# Values estimated by a neural network (not simulated directly)

Crystal	Symmetry	Case	Theory	Surface energy γ [J/m2]
hexagonal Ca10O(AsO4)6	P-6, hexagonal	(10-11) surface	ML-DFT (r2SCAN)	0.82
cubic MgRh	Pm-3m, cubic	(211) surface	ML-DFT (r2SCAN)	1.84
monoclinic Ga2S5	C2/m, monoclinic	(20-1) surface	ML-r2SCAN+rVV10	0.14
monoclinic Cu5SiAsS7	P2_1, monoclinic	(001) surface	ML-DFT (r2SCAN)	0.33
Mg2In6Sn	P-1	(1-10) surface	ML-r2SCAN+rVV10	0.56
CaGeAs2	P-42c	(116) surface	ML-r2SCAN+rVV10	0.67
hexagonal Ca2ScSi4WN9	P6_3mc, hexagonal	(10-10) surface	ML-DFT (r2SCAN)	1.97
Sc3Co2Pd2O2Ga	I-4m2	(116) surface	ML-r2SCAN+rVV10	1.79